Estimated by a model fitted to DFT

wurtzite AlN, substitutional Ta on the Al site and Ta substituting for Al side by side
functional: ML-estimated HSE06
remark: shallow levels aren't counted
transition level above valence band (+2/+1): 3.51 eV

GaSb-I, Ti atom occupying a Ga site paired with a Ga vacancy
functional: ML-predicted HSE06
remark: shallow levels aren't counted
0/-1 charge-state transition energy above the VBM: 0.09 eV

monoclinic HfO2, molybdenum substituting for hafnium paired with zirconium at a hafnium site
functional: ML-estimated HSE06
remark: shallow levels aren't counted
thermodynamic -1/-3 level above the valence band: 5.54 eV

rutile SnO2 (P42/mnm), Sc on Sn's site next to Sc on Sn's site
functional: estimated HSE06
remark: shallow levels aren't counted
transition level above valence band (-1/-2): 1.64 eV

β-Ga2O3, first-neighbour pair formed by an interstitial C atom and the Ca-on-Ga substitution
functional: estimated HSE06
remark: shallow levels aren't counted
thermodynamic +1/0 level above the valence band: 2.79 eV

hexagonal La2O3, vacancy left by a missing O atom paired with a single Cu atom replacing La at nearest-neighbour distance
functional: ML-estimated HSE06
remark: shallow levels aren't counted
ε(-2/-3) above the valence band maximum: 5.04 eV

bixbyite In2O3, Nb on In's site next to P on O's site
functional: ML-estimated HSE06
remark: shallow levels aren't counted
transition level above valence band (+3/+1): 1.31 eV

zinc-blende CdTe, Na_Cd-O_i complex
functional: ML-predicted HSE06
remark: shallow levels aren't counted
0/-1 ionization level above the VBM: 0.4 eV

periclase (MgO), interstitial chromium beside phosphorus at an oxygen site
functional: ML-estimated HSE06
remark: shallow levels aren't counted
(+6/+5) level measured from the valence band maximum: 0.25 eV

diamond cubic Si (Fd-3m), Fe_i defect with the Se_Si substitutional defect as its nearest neighbour
functional: estimated HSE06
remark: shallow levels aren't counted
(+2/+1) level measured from the valence band maximum: 0.47 eV

rhombohedral perovskite LaAlO3, germanium substituting for aluminum paired with niobium at a lanthanum site
functional: surrogate HSE06
remark: shallow levels aren't counted
transition level for -1/-2 relative to the VBM: 5.29 eV

zinc-blende GaP, Sr on Ga's site next to interstitial Co
functional: ML-HSE06
remark: shallow levels aren't counted
energy of the +1/0 transition above the valence band top: 0 eV

anatase TiO2 (I41/amd), Ca replacing a Ti atom paired with Na at a Ti site
functional: ML-HSE06
remark: shallow levels aren't counted
+1/0 ionization level above the VBM: 1.02 eV

4H-SiC, nearest-neighbour configuration of C at a site normally held by Si and the Cu interstitial
functional: surrogate HSE06
remark: shallow levels aren't counted
energy of the +1/0 transition above the valence band top: 1.96 eV

BN (F-43m), Si on B's site next to Zr on B's site
functional: estimated HSE06
remark: shallow levels aren't counted
ε(+2/+1) referenced to the valence band edge: 3.72 eV

cubic Sc2O3, N at a site normally held by O in the first coordination shell of a single Zn atom replacing Sc
functional: estimated HSE06
remark: shallow levels aren't counted
ε(-1/-2) − E_V: 2.74 eV

bulk 2H-WS2, C_i-H_i pair
functional: ML-estimated HSE06
remark: shallow levels aren't counted
+1/0 charge-state transition energy above the VBM: 0.8 eV

theta-Al2O3 (C2/m), first-neighbour pair formed by a single Sc atom replacing Al and one Mn atom in an interstitial position
functional: surrogate HSE06
remark: shallow levels aren't counted
+2/+1 charge-state transition energy above the VBM: 2.73 eV

ceria (CeO2) (Fm-3m), single Sn atom replacing Ce and Sc at a site normally held by Ce side by side
functional: ML-HSE06
remark: shallow levels aren't counted
+1/-1 level relative to the VBM: 0.93 eV

hexagonal GeO2, silicon on the oxygen site next to substitutional zinc on the germanium sublattice
functional: surrogate HSE06
remark: shallow levels aren't counted
thermodynamic -1/-2 level above the valence band: 4.66 eV

HfSiO4 (I41/amd), O interstitial beside substitutional Zr on the Si sublattice
functional: ML-estimated HSE06
remark: shallow levels aren't counted
transition level above valence band (+2/+1): 0.64 eV

baddeleyite (ZrO2), cobalt interstitial beside fluorine on the oxygen site
functional: surrogate HSE06
remark: shallow levels aren't counted
transition level above valence band (+4/+3): 0.99 eV

wurtzite GaN, C on N's site next to Y on Ga's site
functional: surrogate HSE06
remark: shallow levels aren't counted
(+5/+3) level measured from the valence band maximum: 0.03 eV

α-quartz SiO2, arsenic substituting for oxygen paired with lithium in place of one silicon atom
functional: surrogate HSE06
remark: shallow levels aren't counted
E(+2/+1) − E_VBM: 1.81 eV